ML-r2SCAN predicts that Os₂ScCAs [Pm3̄m, cubic] has an intraband plasma frequency of 3.77 eV.
ML-r2SCAN+U+rVV10 gives CoRbBr₃ [P6₃/mmc, hexagonal] a hole effective mass of 2.09 mₑ.
ML-HSE06 predicts that Se_O in Ni₂SiO₄ (nickel orthosilicate) [Imma, orthorhombic] (remark: further charges may be stable) has a (0/+1) CTL above the VBM of 1.12 eV.
an ML model of a dielectric-dependent hybrid with spin–orbit coupling gives the interface of LaScₓY₁₋ₓO₃ (x = 0.75) with SrZrₓHf₁₋ₓO₃ (x = 0.75), (001) orientation, at the in-plane lattice constant of Ba₀.₅Ca₀.₅ZrO₃ (remark: this method failed a lab check) a conduction band offset (SrZr₀.₇₅Hf₀.₂₅O₃ relative to LaSc₀.₇₅Y₀.₂₅O₃) of -0.80 eV.
ML-HSE06 predicts that NiBiSr₃Sb₃O₁₃ [P1, triclinic] has an estimated bandgap energy of 3.43 eV.
ML-r2SCAN gives AlPr₂O₃N [I4mm, tetragonal] (remark: without LO-TO splitting) a highest-frequency Γ mode without LO–TO splitting of 708 cm^-1.
ML-r2SCAN gives Ru₄Ni [I4/mmm, tetragonal] a compression modulus of 302 GPa.
ML-r2SCAN predicts that MoNi [Cmcm, orthorhombic] has an estimated bandgap energy of 0.00 eV.
ML-r2SCAN predicts that HgCr₈Mg₃O₂₈ [P2/m, monoclinic] has a static dielectric constant κ of 7.2.
ML-r2SCAN+rVV10 with HSE06 band edges predicts that BiOCl(001) [P4/nmm] grown on ZnSnF₆(011̄2) [R3̄] has a valence band offset (BiOCl relative to ZnSnF₆) of 3.36 eV.
ML-r2SCAN gives UPaLi₂N₄ [I4̄m2, tetragonal] (temperature: 300) an average lattice thermal conductivity κ_L at 300 K without isotope scattering (Boltzmann transport equation, r2SCAN) of 8.4 W/(m K).
ML-HSE06 predicts that Al_Sr in In₂Sr₄IClO₁₂ [C2/m, monoclinic] (remark: further charges may be stable) has an acceptor ionization energy (-1/0) of 2.38 eV.
ML-HSE06 gives the (100) WZrO₅ surface [C2/c, monoclinic] (from the bulk band edges) an ionization potential of 8.26 eV.
ML-r2SCAN+rVV10 predicts that glassy Hf₀.₄₄Mg₀.₃Si₀.₂₆Ox (remark: a learned potential made the glass) has a material density of 6.10 g/cm³.
ML-r2SCAN, quasi-harmonic to first order gives BaSrPt [P3m1] a r²SCAN orientation-averaged coefficient of linear thermal expansion at 300 K of 15.1 ppm/°C.
ML-HSE06 gives Te_In in In₂BaTe₄ [Fddd, orthorhombic] (remark: further charges may be stable) an acceptor ionization energy (-1/0) of 1.06 eV.
ML-r2SCAN+rVV10 gives glassy Te₀.₅₁Se₀.₂₁Ge₀.₁₈Sb₀.₁ (remark: a learned potential made the glass) a formation energy relative to the pure elements of -0.02 eV per atom.
ML-HSE06 predicts that Tl₂K₂N₁₂Cl [P2₁, monoclinic] has an estimated bandgap energy of 1.69 eV.
ML-r2SCAN gives Pt₄Ga₆In₃Sc₂ [R3̄m, rhombohedral] an estimated bandgap energy of 0.00 eV.
ML-HSE06 gives NaRb3K2As2 [P3m1] an estimated bandgap energy of 0.62 eV.
ML-r2SCAN+rVV10 predicts that neutral V_Se in LaTl₉Se₆ [I4/m, tetragonal] (Se-rich conditions) has an energy of formation of 2.57 eV.
ML-r2SCAN+rVV10 with HSE06 band edges predicts that TiS₃ monolayer on a Ti₂CCl₂ electrode (remark: this method failed a lab check) has an n-SBH of 0.33 eV.
ML-r2SCAN gives glassy boron oxynitride (BO₁.₂₈₆N₀.₁₄₃) (remark: a learned potential made the glass) a static dielectric constant of 3.74.
ML-r2SCAN+rVV10 gives amorphous Al39Mg37B18Si6 oxide (remark: a learned potential made the glass) a material density of 2.83 g/cm³.